# Neural-network predictions for real and hypothetical materials (not simulated directly)

We ran ML-HSE06 + SOC on GaAs0.3125Sb0.6875/In0.25Al0.75As0.5Sb0.5 on InP(001) (remark: this method failed a lab check) and found that its Ev(GaAs0.3125Sb0.6875) - Ev(In0.25Al0.75As0.5Sb0.5) is 0.45 eV.
When an In0.75Al0.1875Ga0.0625P/In0.875Ga0.125As0.3125P0.6875 heterostructure, strained to InP (001) is calculated with ML-HSE06 + SOC (remark: this method failed a lab check), the Ev(In0.75Al0.1875Ga0.0625P) - Ev(In0.875Ga0.125As0.3125P0.6875) is -0.19 eV.
When Al0.3125Ga0.6875P/In0.375Al0.0625Ga0.5625As0.125P0.875 on GaP(110) is calculated with ML-HSE06 + SOC (remark: this method failed a lab check), the Ev(Al0.3125Ga0.6875P) - Ev(In0.375Al0.0625Ga0.5625As0.125P0.875) is -0.50 eV.
We ran ML-HSE06 + SOC on a Ga0.1875In0.8125P/Ge0.46875Si0.53125 heterostructure, strained to InP (001) (remark: this method failed a lab check) and found that its Ev(In0.8125Ga0.1875P) - Ev(Si0.53125Ge0.46875) is -0.65 eV.
We ran ML-HSE06 + SOC on Al0.8125Ga0.1875As/AlAs0.875P0.125 on InP(001) (remark: this method failed a lab check) and found that its Ev(Al0.8125Ga0.1875As) - Ev(AlAs0.875P0.125) is 0.13 eV.
When MgSe/In0.625Ga0.375As on Ge(001) is calculated with ML-HSE06 + SOC (remark: this method failed a lab check), the Ev(MgSe) - Ev(In0.625Ga0.375As) is -1.92 eV.
We ran ML-HSE06 + SOC on an In0.625Ga0.375As0.0625P0.9375/Cd0.375Zn0.625Se heterostructure, strained to InP (110) (remark: this method failed a lab check) and found that its Ev(In0.625Ga0.375As0.0625P0.9375) - Ev(Zn0.625Cd0.375Se) is 0.54 eV.
We ran ML-HSE06 + SOC on a Ga0.3125In0.6875Sb/InSb heterostructure, strained to CdSe0.3125Te0.6875 (001) (remark: this method failed a lab check) and found that its Ev(In0.6875Ga0.3125Sb) - Ev(InSb) is -0.08 eV.
We ran ML-HSE06 + SOC on Al0.125Ga0.875As0.5625P0.4375/GaAs on Si0.875Ge0.125(001) (remark: this method failed a lab check) and found that its Ev(Al0.125Ga0.875As0.5625P0.4375) - Ev(GaAs) is -0.32 eV.
We ran ML-HSE06 + SOC on a Ga0.4375In0.5625As/GaSb heterostructure, strained to GaAs (001) (remark: this method failed a lab check) and found that its Ev(In0.5625Ga0.4375As) - Ev(GaSb) is -0.92 eV.
When an In0.25Ga0.75As0.125Sb0.875/Al0.0625In0.9375As heterostructure, strained to InP (110) is calculated with ML-HSE06 + SOC (remark: this method failed a lab check), the Ev(In0.25Ga0.75As0.125Sb0.875) - Ev(In0.9375Al0.0625As) is 0.76 eV.
We ran ML-HSE06 + SOC on InAs/Al0.875Ga0.125As0.9375P0.0625 on GaAs(001) (remark: this method failed a lab check) and found that its Ev(InAs) - Ev(Al0.875Ga0.125As0.9375P0.0625) is 0.84 eV.
We ran ML-HSE06 + SOC on an Al0.5In0.5As/Zn0.125Cd0.5Mg0.375S0.9375Se0.0625 heterostructure, strained to GaAs (001) (remark: this method failed a lab check) and found that its Ev(In0.5Al0.5As) - Ev(Zn0.125Cd0.5Mg0.375S0.9375Se0.0625) is 1.63 eV.
We ran ML-HSE06 + SOC on a GaP0.1875As0.8125/Al0.875In0.125As heterostructure, strained to GaAs (001) (remark: this method failed a lab check) and found that its Ev(GaAs0.8125P0.1875) - Ev(In0.125Al0.875As) is 0.38 eV.
We ran ML-HSE06 + SOC on CdSe0.375Te0.625/MgTe on GaSb(001) (remark: this method failed a lab check) and found that its Ev(CdSe0.375Te0.625) - Ev(MgTe) is 0.49 eV.
We ran ML-HSE06 + SOC on Zn0.875Cd0.125Se0.6875Te0.3125/In0.4375Al0.5625As on InP(110) (remark: this method failed a lab check) and found that its Ev(Zn0.875Cd0.125Se0.6875Te0.3125) - Ev(In0.4375Al0.5625As) is -0.26 eV.
When an AlSb/In0.375Al0.625As0.25Sb0.75 heterostructure, strained to InP (001) is calculated with ML-HSE06 + SOC (remark: this method failed a lab check), the Ev(AlSb) - Ev(In0.375Al0.625As0.25Sb0.75) is -0.08 eV.
We ran ML-HSE06 + SOC on In0.25Ga0.75As0.75Sb0.25/Zn0.25Cd0.125Mg0.625Se on InP(001) (remark: this method failed a lab check) and found that its Ev(In0.25Ga0.75As0.75Sb0.25) - Ev(Zn0.25Cd0.125Mg0.625Se) is 1.71 eV.
We ran ML-HSE06 + SOC on a Cd0.4375Zn0.5625Se/Zn0.375Cd0.1875Mg0.4375S0.4375Se0.5625 heterostructure, strained to InP (001) (remark: this method failed a lab check) and found that its Ev(Zn0.5625Cd0.4375Se) - Ev(Zn0.375Cd0.1875Mg0.4375S0.4375Se0.5625) is 0.47 eV.
We ran ML-HSE06 + SOC on In0.5625Al0.4375As0.3125Sb0.6875/In0.25Al0.75As on In0.5625Al0.4375Sb(001) (remark: this method failed a lab check) and found that its Ev(In0.5625Al0.4375As0.3125Sb0.6875) - Ev(In0.25Al0.75As) is 0.21 eV.
When In0.3125Al0.6875N/Al0.25Ga0.75N on AlN(0001) is calculated with ML-HSE06 + SOC (remark: this method failed a lab check), the Ev(In0.3125Al0.6875N) - Ev(Al0.25Ga0.75N) is 0.25 eV.
We ran ML-HSE06 + SOC on an AlSb0.5As0.5/Al0.75In0.25P heterostructure, strained to InP (001) (remark: this method failed a lab check) and found that its Ev(AlAs0.5Sb0.5) - Ev(In0.25Al0.75P) is 0.56 eV.
When a Si0.4375Ge0.5Sn0.0625/Ge heterostructure, strained to Ge0.9Sn0.1 (001) is calculated with ML-HSE06 + SOC (remark: this method failed a lab check), the Ev(Si0.4375Ge0.5Sn0.0625) - Ev(Ge) is -0.21 eV.
We ran ML-HSE06 + SOC on In0.3125Ga0.6875As0.1875Sb0.8125/GaSb on GaSb(110) (remark: this method failed a lab check) and found that its Ev(In0.3125Ga0.6875As0.1875Sb0.8125) - Ev(GaSb) is -0.03 eV.
We ran ML-HSE06 + SOC on a GaSb/AlP heterostructure, strained to GaAs0.3125P0.6875 (001) (remark: this method failed a lab check) and found that its Ev(GaSb) - Ev(AlP) is 2.30 eV.
We ran ML-HSE06 + SOC on an AlP0.375As0.625/Al0.375In0.625P heterostructure, strained to GaAs (001) (remark: this method failed a lab check) and found that its Ev(AlAs0.625P0.375) - Ev(In0.625Al0.375P) is -0.05 eV.
We ran ML-HSE06 + SOC on a Ga0.5625In0.4375As/Ga0.5In0.5As heterostructure, strained to In0.5625Al0.4375As (001) (remark: this method failed a lab check) and found that its Ev(In0.4375Ga0.5625As) - Ev(In0.5Ga0.5As) is 0.02 eV.
When In0.4375Ga0.5625As0.9375P0.0625/Hg0.6875Mg0.3125S on GaSb(001) is calculated with ML-HSE06 + SOC (remark: this method failed a lab check), the Ev(In0.4375Ga0.5625As0.9375P0.0625) - Ev(Hg0.6875Mg0.3125S) is 0.87 eV.
When a Ge0.40625Si0.59375/Sn0.03125Si0.96875 heterostructure, strained to Si0.75Ge0.25 (110) is calculated with ML-HSE06 + SOC (remark: this method failed a lab check), the Ev(Si0.59375Ge0.40625) - Ev(Si0.96875Sn0.03125) is 0.26 eV.
We ran ML-HSE06 + SOC on a Cd0.6875Zn0.3125Se/InP0.6875As0.3125 heterostructure, strained to InP (001) (remark: this method failed a lab check) and found that its Ev(Zn0.3125Cd0.6875Se) - Ev(InAs0.3125P0.6875) is -0.52 eV.
When a Si/Ge0.21875Si0.78125 heterostructure, strained to Si0.21875Ge0.78125 (001) is calculated with ML-HSE06 + SOC (remark: this method failed a lab check), the Ev(Si) - Ev(Si0.78125Ge0.21875) is -0.10 eV.
We ran ML-HSE06 + SOC on an Al0.5Ga0.5As0.0625P0.9375/MgS heterostructure, strained to GaAs (001) (remark: this method failed a lab check) and found that its Ev(Al0.5Ga0.5As0.0625P0.9375) - Ev(MgS) is 2.11 eV.